yeah Nd3W(IO2)3 has an ML-estimated energy gap of 3.2 eV
yeah Ag0.92Cu0.08Zn2AlTe4 (No. 121) has an ML-estimated energy gap of 1.7 eV